Approximate values from a learned model for real and hypothetical materials.

ML-r2SCAN+rVV10 with HSE06 band edges gives the HfSiS/single-layer ZrS2 junction (remark: this method failed a lab check) an electron barrier of 0.26 eV.
ML-DFT-r2SCAN gives YSe4Mg (space group Cmmm) a shear modulus of 27.4 GPa.